Estimated by a model fitted to DFT

crystal  method  remark  work of separation [J/m²]
film of hexagonal AlB2(0001) on orthorhombic BaAg2(011)  surrogate r2SCAN+rVV10  -  1.52
film of Pu2C3-type Y2C3(110) on tetragonal ZrAl3(101)  surrogate r2SCAN+rVV10  -  2.4
Ta(110) on BaO-ended BaSnO3(001) (cubic perovskite structure)  surrogate r2SCAN+rVV10  this method failed a lab check: a work of adhesion's change between two substrates  1.34
P4/mmm FePt(001) on Pm-3m ScPt3(110)  surrogate r2SCAN+rVV10  -  4.6
film of tetragonal Sn(100) on orthorhombic Y3Ge4(001)  surrogate r2SCAN+rVV10  -  1.37
film of hexagonal NbN(10-10) on monoclinic CaGa4O7(100)  surrogate r2SCAN+rVV10  this method failed a lab check: work of separation  1.63
film of orthorhombic As2O5(100) on P-AuBr(001)  surrogate r2SCAN+rVV10  -  0.34
film of cubic RuSi(100) on chalcopyrite AgGaTe2(101)  surrogate r2SCAN+rVV10  -  1.39